Estimated by a model fitted to DFT

Crystal; Functional; Remark; Ideal work of separation [J/m2]
rhombohedral Ni₃C(011̄2) grown on cubic TbHg(111); surrogate r2SCAN+rVV10; -; 3.63
P4/mmm NbRu(101) on P63/mmc AgCoO2(10-10); surrogate r2SCAN+rVV10; this method failed a lab check: work of separation; 3.03